Formula & Symmetry & System & Theory & Remark & Result \\
\hline
foordite (Nb2SnO6) & - & point defect N_O & ML-HSE06 & further charges may be stable & charge-state transition level (0/−1) referenced to the VBM 0.42 eV \\
Ca3YSm3O15Al4 & #6 & - & ML-r2SCAN+U & 4f levels left out & predicted VBM–CBM gap 5.04 eV \\